Learned estimates of DFT results (not simulated directly):

- Ti2B6AsN5 [P21/m]: ML-r2SCAN meta-GGA resistivity at 300 K 24.9 μΩ cm
- Be16Al4NiBi2AsRh6 [I-4]: ML-DFT (PBEsol) resistivity at 300 K 33.9 μΩ cm
- ScMg₃CaBa₃ [Cmcm]: ML-r2SCAN meta-GGA resistivity at 300 K 88 μΩ cm
- Pt₁₂Zn₁₄ThHf₇ [R32]: ML-r2SCAN meta-GGA resistivity at 300 K 45.1 μΩ cm
- Au₁₉Pd₃In₃Mg₉ [I4mm]: ML-DFT (PBEsol) resistivity at 300 K 10.8 μΩ cm
- Ca₄As₃S [Cmmm]: ML-DFT (PBEsol) resistivity at 300 K 43.1 μΩ cm
- Rh₃Ge [Fm3̄m]: ML-DFT (PBEsol) resistivity at 300 K 24.2 μΩ cm
- Pt₂NpSi₂ [P2/m]: ML-DFT (PBEsol) resistivity at 300 K 76 μΩ cm
- AgS₂ [I4̄]: ML-r2SCAN meta-GGA resistivity at 300 K 55 μΩ cm
- Fe₃CrMo₂ [R3̄m]: ML-PBEsol with spin–orbit coupling resistivity at 300 K 88 μΩ cm
- Sn₃PdZr₅ [P6₃/mcm]: ML-r2SCAN meta-GGA resistivity at 300 K 74 μΩ cm
- Ru₄Ni₂In₂Al₃O₄ [Cm]: ML-r2SCAN meta-GGA resistivity at 300 K 42.5 μΩ cm